monoclinic C11H12O7S (#11) by ML-r2SCAN+rVV10 → predicted band gap 3.60 eV
Ba4BiP2 (I-42d) by ML-r2SCAN+rVV10 → predicted band gap 0.00 eV
monoclinic MgCd2S3 (magnesium cadmium sulfide) (#9) by ML-r²SCAN → electronic permittivity 4.78
orthorhombic TaSn6GeTeAu (#62) by ML-r²SCAN → predicted band gap 0.00 eV
SrSi2Cu6 (P6/mmm) by ML-r²SCAN → plasma frequency 5.59 eV
W3SiN5 (P312) by ML-r²SCAN → bulk modulus 238 GPa
tetragonal Fe2PtH (iron platinum hydride) (#107), (105) surface by ML-r²SCAN → surface energy 1.58 J/m²
monoclinic FePt8Mo2 intermetallic (#12) by ML-r²SCAN → predicted band gap 0.00 eV
monoclinic Lu2Ti4O11 (lutetium titanium oxide) (#15), Sb_Ti by ML-r2SCAN with HSE06 band edges (remark: further charges may be stable) → transition level above valence band (+1/0) 3.94 eV
tetragonal Zn3GaCu3Ge (zinc gallium copper germanide) (#99) by ML-r²SCAN → plasma frequency 7.59 eV
orthorhombic Ag2SnTe2Se (#36), v_Ag, growth conditions giving the lowest defect formation energy by ML-r2SCAN+rVV10 with HSE06 band edges (remark: further charges may be stable) → formation energy with Fermi level in mid gap 0.29 eV
tetragonal iron hemiboride (#140), (112) surface by ML-r²SCAN → surface energy 2.80 J/m²
monoclinic ordered Hf0.5Ti0.5IrAs (#6), at T = 300 K by ML-r²SCAN → isotopically pure lattice thermal conductivity 12.7 W/(m K)
rhombohedral Hf9MnCu2C3 (hafnium manganese copper carbide) (#166) by ML-r²SCAN → bulk modulus 143 GPa
La0.76Si0.24Ox glass by ML-r²SCAN (remark: a learned potential made the glass) → static dielectric constant 20.8
tetragonal Bi5Ni intermetallic (#125), (101) surface by ML-r²SCAN → work function 4.06 eV
monoclinic Li2Hf6O13 (lithium hafnium oxide) (#12) by ML-r²SCAN → bulk modulus 138 GPa
Al0.8125Ga0.1875As0.6875P0.3125/Al0.625Ga0.375As0.5625P0.4375 heterojunction, strained to GaAs (001) by ML-HSE06+SOC (remark: this method failed a lab check) → hole barrier from the first layer into the second -0.07 eV
orthorhombic CaY7Al12Pt4 intermetallic (#44) by ML-GGA-PBEsol → bulk modulus 91 GPa
In0.75Ga0.25As0.625P0.375/GaP0.25As0.75 heterojunction, strained to InP (001) by ML-HSE06+SOC (remark: this method failed a lab check) → electron barrier from the first layer into the second 0.27 eV
orthorhombic rubidium dititanate (#55), v_Ti (q = 0), titanium-rich environment by ML-r²SCAN → defect formation energy 12.95 eV
trigonal FrSrCeBr6 (francium strontium cerium bromide) (#163) by ML-r2SCAN+U → predicted band gap 2.26 eV
trigonal BeZn3Cd2Te6 (beryllium zinc cadmium telluride) (#156), F_Te by ML-HSE (remark: further charges may be stable) → transition level above valence band (0/-1) 0.87 eV
triclinic Sr9Cu3OsPt2O18 (#1) by ML-r²SCAN (remark: without LO-TO splitting) → top optical phonon 676 cm⁻¹